Estimates only: a machine-learned model predicted what each named method would give, and no value below is a calculation or measurement. Some random noise has been added.

When the S_i defect at the plane of contact between Mo3Si and Ge(111) (remark: an idealized interface) is treated with ML-estimated r2SCAN, the interfacial segregation energy (energy at the preferred interface site, taking the semiconductor interior as zero) is -1.59 eV.
For Sb(0001) on FeSi-type CoSi(001) with N at an areal density of 7.8 nm^-2 between them (remark: not checked against measurements), we find the ML-estimated r2SCAN interfacial work of separation (both surfaces relaxed, impurity retained by the one that binds it more strongly) to be about 0.40 J/m².
We report the ML-estimated HSE06 pairing energy (isolated neutral defects minus neutral pair, positive if bound) for anatase TiO2 containing one B atom in place of a host Ti atom and N at an interstitial site as nearest neighbours as 1.5 eV.
Within the ML-estimated HSE06 approximation, the pairing energy (isolated neutral defects minus neutral pair, positive if bound) for an extra vanadium atom between lattice sites as a nearest neighbour of one Ti atom in an interstitial position in rhombohedral LaAlO3 takes the value about 2.1 eV.
This section concerns a single In atom replacing Ge at the interface between amorphous TiZrO4 and Ge(001) (remark: an idealized interface; a learned potential made the glass), whose dopant segregation energy (best interface site relative to the semiconductor interior, negative if the interface is preferred) in ML-estimated r2SCAN is -0.5 eV.
When the nearest-neighbour configuration of the Ga_Mo substitutional defect and substitutional H on the S site in monolayer MoS2 is treated with ML-estimated HSE06, the neutral complex binding energy is 1.6 eV.
With ML-estimated HSE06, the binding energy for a vacancy left by a missing Si atom as a nearest neighbour of the Be_Si substitutional defect in SiGe (remark: all defects neutral) is 0.67 eV.
